Surrogate-model predictions

sapphire (aluminum(III) oxide), O self-interstitial paired with an interstitial Co atom
functional: estimated HSE06
remark: shallow levels aren't counted
acceptor level (-1/0) above Ev: 4.43 eV

HfZrO₄ (hafnium zirconate) in Pc, interstitial N atom paired with substitutional Na on the Hf site, ordered mixed crystal
functional: ML-estimated HSE06
association energy for Fermi level at the host's own trapped hole's level (> 0 is attractive): 0.67 eV